Rough figures, taken from calculations and perturbed at random

* polar orthorhombic HfO2 [Pca21], vacancy on the O site beside Zr substituting for Hf: approximate HSE06 energy of the +2/+1 transition above the valence band top 4.08 eV
* α-quartz SiO2, substitutional As on the Si site directly beside substitutional N on the O site: approximate HSE06 (remark: the host may rearrange around As_Si–N_O(-2)) 0/-2 level relative to the VBM 5.81 eV
* sapphire (Al2O3), Ge_Al-La_Al complex: approximate HSE06 ε(+3/+2) − E_V -0.43 eV
* wurtzite GaN, Ge on Ga's site next to Mn on Ga's site: approximate HSE06 transition level above valence band (+1/0) 1.46 eV